Machine-learning estimates for known or invented materials:

Compound	Space group	Functional	Remark	Result
PbMn2O5	P21/c	ML-r2SCAN, quasi-harmonic to first order	-	direction-averaged linear expansion coefficient αL(300 K) computed with the r2SCAN functional 8.2 10⁻⁶/K
Hf2Sb3Te	Pmma	ML-r2SCAN	-	formation energy from the elements -0.54 eV/atom
Pm-3m CsPbCl3(100) on P3221 SiO2(01-11), fit 2	-	ML-r2SCAN+rVV10 with HSE06 band edges	-	valence-band edge of CsPbCl3 above that of SiO2 4.10 eV
Sr2MnOS3	P21	ML-r2SCAN	-	valence-band hole effective mass 3.04 m₀
Y3Zr3C4N8	P6/mmm	ML-r2SCAN	-	formation energy from the elements -1.22 eV/atom
CuAgTeSe4(110) surface	I-42m	ML-RPBE	-	O adsorption energy (RPBE) 1.83 eV
CsSr3Li2GaSb4	Amm2	ML-r2SCAN+rVV10	without LO-TO splitting	ω_max(Γ) 324 1/cm
Mg3Ge2SiAs6	I-42d	ML-HSE06	-	estimated electronic band gap 1.62 eV